Surrogate-model predictions

At the ML-predicted r2SCAN level, interstitially diffusing Cd in charge state +2 in Al2O3 (θ-phase) shows an activation energy for migration of 0.85 eV.

According to estimated HSE06, the Y-on-La substitution paired with Mn at a site normally held by La at nearest-neighbour distance in hexagonal La2O3 has an energy released by the reaction Mn_La(-2) + Y_La(0) → Mn_La–Y_La(-2) of 0.17 eV.

At the ML-predicted HSE06 level, K at an interstitial site in the first coordination shell of a single Mn interstitial in wurtzite ZnO [P63mc] shows a neutral binding energy of 0.22 eV.

At the surrogate HSE06 level, a complex of Nb on the Si sublattice and a single Zr atom replacing Si at nearest-neighbour separation in alpha-quartz SiO2 [P3221] shows a neutral-state association energy of 0.25 eV.